ML-HSE06 with spin–orbit coupling gives an InAs/InxAl1−xAs (x = 0.1875) heterostructure on In0.625Al0.375As(001) (remark: this method failed a lab check) a hole barrier from the first layer into the second of 0.40 eV. ML-r²SCAN with HSE06 band edges predicts that P_S in zinc sulfide (No. 160) (remark: further charges may be stable) has a transition level above valence band (0/-1) of 0.98 eV. ML-GW (G0W0 from r²SCAN) predicts that Sn3Cu2O8 (No. 12) has an estimated band gap of 2.46 eV. ML-r²SCAN+rVV10 gives Ge33S48Te19 glass (remark: a learned potential made the glass) a formation energy of -0.19 eV/atom. an ML model of the study of a defect (r²SCAN+rVV10, against HSE06's band edges) predicts that interstitial H in Pb2Se5 (P1) (remark: further charges may be stable) has a defect's formation energy in mid-gap, under the growth that favours it of 0.69 eV. ML-PBEsol gives Cr2Zr2O (No. 227) an energy of formation of -1.04 eV/atom. ML-r²SCAN+U, with HSE06's ε∞ predicts that double perovskite TiNiLa2O6 has a static permittivity of 28.7. ML-r²SCAN+rVV10 gives ZrAg3TeI5 (No. 8) a bulk modulus of 19.1 GPa. ML-r²SCAN+rVV10 with HSE06 band edges predicts that N_Te in BeHgTe2 (No. 122) (in the growth environment that most promotes this defect) (remark: further charges may be stable) has a formation energy with Fermi level in mid gap of 2.81 eV. ML-r²SCAN gives Pd12Cr3V(211) surface (No. 123) a surface energy of 1.78 J/m2. ML-r²SCAN gives AlZr2(112) surface (No. 140) a surface energy of 1.84 J/m2. ML-r²SCAN+rVV10 predicts that Ir(001) on Ta2C(01−11) (anti-CdI2 structure) (remark: this method failed a lab check) has a work of separation of 5.43 J/m². ML-r²SCAN predicts that a NbIr/AlGaN2(000-1) stack has an interface energy of 0.94 J/m². ML-r²SCAN gives the (20-25) surface of VCr2MnAl (R3m) a surface energy of 2.37 J/m2. ML-r²SCAN predicts that Ni7Ce2P4 (No. 31) has a plasma frequency of 1.45 eV. ML-r²SCAN with hybrid band edges gives a film of a-As0.7Ti0.3O2.35 on GaN (remark: a learned potential made the glass; this method failed a lab check) an electron barrier of 1.39 eV.